Estimated by a model fitted to DFT

{"compound": "film of monoclinic Pt3Si(11-1) on hexagonal Ta4AlC3(0001)", "method": "surrogate r2SCAN+rVV10", "work of separation [J/m²]": 5.2}